Values estimated by a neural network for known or invented materials (not first-principles results).

formula, space group, functional, electron effective mass [mₑ]
Mg5Zn2O7, P-1, ML-r2SCAN meta-GGA, 0.34
C8H8F3N3O4S2, P-1, ML-r2SCAN+rVV10, 8.2
Zr16CoBr31, R3m, ML-r2SCAN+rVV10, 6.3
Co9V8Na3Te32P4O16, C2/c, ML-r2SCAN+U, 4.0
PtVSbS6, P2/m, ML-r2SCAN+rVV10, 1.22
Cd14H13N3O7, P-1, ML-r2SCAN+rVV10, 0.33
LuBa2GeSBr7, P-1, ML-r2SCAN+rVV10, 1.16
Sc2TeO3F2, P2_1/m, ML-r2SCAN+U+rVV10, 1.29